Estimates, from a fitted model

# ML-estimated band gap energy [eV]; ML-estimated dielectric constant; ML-estimated bulk modulus B [gigapascals]; ML-estimated formation enthalpy [eV per atom]
ZnIn2Se3.5Te0.5: 1.75, 10.5, 37, -0.69
MgAs2: 1.58, 13.3, 41, -0.41
Er(BiSe2)3: 0.49, 66, 45, -0.72
NaIn0.8Al0.2Se2: 2.61, 13.6, 31, -1.02
Ba2GaTaO6: 4.32, 22.9, 160, -3.10
Na3RbTe2: 2.62, 8.1, 18, -1.12
Te3PPb: 0.79, 34.7, 28, -0.16
RbCa3Zn10As9: 0.93, 19.4, 54, -0.61
Ba3Sb2S6.94O0.06: 2.21, 16.3, 31, -1.40
Pd0.04Co0.96Sb3: 0.26, 31.7, 100, -0.17
BaAg2AsS4: 2.08, 11.8, 40, -0.79
GdBiS2O: 1.00, 59, 70, -1.81
Cs0.8K0.2H: 4.19, 11.5, 9, -0.29
caesium tantalate (CsTaO3): 3.86, 127, 65, -2.87
GdP7S19: 2.96, 7.5, 17, -0.50
Sr3Ge2Se7: 2.12, 10.9, 36, -1.34
PGeS: 2.07, 9.2, 22, -0.31
CdS0.76Se0.24: 2.21, 8.9, 59, -0.77
cubic Co2.6Al0.4O4 (Fd-3m, no. 227): 1.71, 10.6, 230, -1.61
EuHgMoSe4: 1.36, 17.4, 38, -0.95
orthorhombic Cs2P2.55As0.45 (Fmmm, no. 69): 1.36, 8.9, 14, -0.56
AsSe0.25S0.75: 2.03, 14.5, 12, -0.16
Pb2MgO2Cu2Se2: 1.20, 54, 68, -1.02
orthorhombic calcium metaplumbate (CaPbO3) (Pnma, no. 62): 2.12, 21.7, 130, -1.98
vanadium sesquisulfide (V2S3): 0.31, 18.6, 90, -1.12
CuGaS1.02Se0.98: 2.11, 9.9, 80, -0.66
Al0.14In0.86As: 0.69, 14.3, 62, -0.33
RuPO3: 1.91, 7.2, 71, -1.69
BaNa2GeTe4: 1.39, 12.0, 21, -0.98
Ca10Si16(Bi2O17)3: 4.24, 12.5, 100, -2.88
C2/m Li2.76Na0.24Ni2TaO6: 3.46, 14.9, 130, -2.22
TlPbAsSe4: 1.15, 33.5, 22, -0.27